{"formula": "Sb3Be on a HfO2 substrate", "xc": "ML-r2SCAN meta-GGA", "remark": "a learned potential made the glass", "unrelaxed work of separation [J/m²]": 1.55}
{"formula": "Al0.45B0.35Si0.2O1.35N0.167 glass", "xc": "ML-r²SCAN+rVV10", "remark": "a learned potential made the glass", "formation energy [eV/atom]": -2.68}
{"formula": "Au(111) on BaSO4(100) (baryte structure)", "xc": "ML-r²SCAN+rVV10 with HSE06 band edges", "electron barrier [eV]": 4.07}
{"formula": "Pt2Te3/ZnO(000-1) Schottky junction", "xc": "ML-r²SCAN with HSE06 band edges", "remark": "this method failed a lab check", "electron barrier [eV]": 1.84}
{"formula": "Cl6 Cr1 O1 Pb2", "sg": "C2/c", "xc": "ML-HSE06 hybrid DFT", "predicted band gap [eV]": 2.50}
{"formula": "Sb(0001) on HfSiO4(100) (zircon structure)", "xc": "ML-r²SCAN+rVV10", "remark": "this method failed a lab check", "work of separation [J/m²]": 0.35}
{"formula": "85.1SiO2–11.5Al2O3–3.4Y2O3 glass (mol%)", "xc": "an ML model of a learned potential", "density [g/cm³]": 2.42}
{"formula": "56La2O3–16.4Al2O3–27.6SrO glass (mol%)", "xc": "ML-r2SCAN meta-GGA", "remark": "a learned potential made the glass", "static dielectric constant": 21.2}